Estimates for ideal, clean interfaces

Task: estimate the estimated r2SCAN+rVV10 result for C2/m SrBi2O4(100) on Pm-3m TlCl(110).
Answer: work of separation 0.34 J m-2

Q: What does estimated r2SCAN+rVV10 give for the Pm-3m TbHg(111)/Fm-3m YH2(110) interface?
A: The work of separation is 1.94 J m-2.

Q: What does estimated r2SCAN+rVV10 give for the Fm-3m PbS(111)/P63/mmc GaSe(0001) interface?
A: The work of separation is 0.2 J m-2.

Task: estimate the estimated r2SCAN+rVV10 result for the Pm-3n Mo3Si(111)/P63/mmc Zn(0001) interface.
Answer: work of separation 3.32 J m-2

Q: What does estimated r2SCAN+rVV10 give for the Fm-3m Pd(111)/I4/mcm W5Si3(101) interface?
A: The work of separation is 4.68 J m-2.

Task: estimate the estimated r2SCAN+rVV10 result for the P-31m Ta2N(0001)/P6/mmm HfB2(10-11) interface.
Answer: work of separation 4.96 J m-2

Task: estimate the estimated r2SCAN+rVV10 result for the F-43m GaP(110)/Fm-3m KF(100) interface.
Answer: work of separation 0.26 J m-2

Q: What does estimated r2SCAN+rVV10 give for the Fd-3m YNi2(100)/P4/nmm HfSiS(001) interface?
A: The work of separation is 1.95 J m-2.

Task: estimate the estimated r2SCAN+rVV10 result for P63/mmc NiSb(0001) on P-6c2 BaTiSi3O9(0001) (remark: this method failed a lab check: work of separation).
Answer: work of separation 1.48 J m-2

Task: estimate the estimated r2SCAN+rVV10 result for Pm-3m NiAl(110) on I4/mmm K2HgO2(001) (remark: this method failed a lab check: work of separation).
Answer: work of separation 0.5 J m-2

Task: estimate the estimated r2SCAN+rVV10 result for the Fd-3m MgCu2(111)/R-3m Bi(0001) interface.
Answer: work of separation 1.14 J m-2

Task: estimate the estimated r2SCAN+rVV10 result for V-terminated SrVO3(001) (cubic perovskite type) with an Os(0001) overlayer (remark: this method has passed no lab check, and failed one on pairs that react).
Answer: work of separation 1.85 J m-2

Q: What does estimated r2SCAN+rVV10 give for RuSi(110) (caesium chloride type) with a Cd(0001) overlayer (remark: this method has passed no lab check, and failed one on pairs that react)?
A: The work of separation is 1.56 J m-2.

Task: estimate the estimated r2SCAN+rVV10 result for the Pbcn FeAl3Si2(110)/I-4 Ni3P(101) interface.
Answer: work of separation 3.53 J m-2

Q: What does estimated r2SCAN+rVV10 give for P-3m1 SnSe2(0001) on I4/mmm Ca4P2O(001)?
A: The work of separation is 0.62 J m-2.

Q: What does estimated r2SCAN+rVV10 give for the P63/mmc Mg(10-10)/P4/nmm LaCuOSe(101) interface (remark: this method failed a lab check: work of separation)?
A: The work of separation is 1.04 J m-2.

Q: What does estimated r2SCAN+rVV10 give for the Pm-3m ZrRu(110)/P63/mmc Hf2S(0001) interface?
A: The work of separation is 4 J m-2.

Task: estimate the estimated r2SCAN+rVV10 result for Pm-3m ZrIr3(111) on I4/mmm KAgO(101) (remark: this method failed a lab check: work of separation).
Answer: work of separation 1.67 J m-2

Task: estimate the estimated r2SCAN+rVV10 result for the Im-3m Li(110)/Pm-3m TbMg(111) interface.
Answer: work of separation 1.36 J m-2

Q: What does estimated r2SCAN+rVV10 give for the Fm-3m K2PtCl6(111)/Fm-3m RbBr(100) interface?
A: The work of separation is 0.23 J m-2.

Q: What does estimated r2SCAN+rVV10 give for the P4/nmm Ba2OTe(001)/P4/nmm BaHCl(001) interface?
A: The work of separation is 0.18 J m-2.

Task: estimate the estimated r2SCAN+rVV10 result for Pnma MoGe2(100) on R-3 NiTiO3(0001) (remark: this method failed a lab check: work of separation).
Answer: work of separation 1.21 J m-2

Task: estimate the estimated r2SCAN+rVV10 result for Na(110) on ScN(001) (rock salt structure) (remark: this method failed its lab check).
Answer: work of separation 0.53 J m-2

Q: What does estimated r2SCAN+rVV10 give for ZnF2(100) (rutile type) with a Ni(001) overlayer (remark: this method has passed no lab check, and failed one on pairs that react)?
A: The work of separation is 1.05 J m-2.

Task: estimate the estimated r2SCAN+rVV10 result for the Pm-3m ErMg(100)/Fm-3m Li2S(110) interface (remark: this method failed a lab check: work of separation).
Answer: work of separation 0.97 J m-2

Q: What does estimated r2SCAN+rVV10 give for N-terminated Ta2N(0001) (ε-Fe2N type) with a Ni(111) overlayer (remark: this method has passed no lab check, and failed one on pairs that react)?
A: The work of separation is 3.09 J m-2.

Task: estimate the estimated r2SCAN+rVV10 result for the C2/m NiPS3(001)/Fd-3m ZnGa2O4(111) interface.
Answer: work of separation 0.79 J m-2

Q: What does estimated r2SCAN+rVV10 give for the Cmc21 Sr2Nb2O7(010)/Fm-3m CaS(100) interface?
A: The work of separation is 0.57 J m-2.

Task: estimate the estimated r2SCAN+rVV10 result for the P63/mcm Y5Ge3(10-10)/Pnma ThS2(100) interface (remark: this method failed a lab check: work of separation).
Answer: work of separation 2.17 J m-2

Q: What does estimated r2SCAN+rVV10 give for Cmcm TaB(010) on R-3m PtCoO2(0001)?
A: The work of separation is 7 J m-2.

Q: What does estimated r2SCAN+rVV10 give for the Fm-3m Th(100)/Fm-3m NaBr(100) interface (remark: this method failed a lab check: work of separation)?
A: The work of separation is 0.33 J m-2.

Task: estimate the estimated r2SCAN+rVV10 result for the P4/mmm MnPt(101)/I4/mmm Gd2BiO2(001) interface.
Answer: work of separation 2.75 J m-2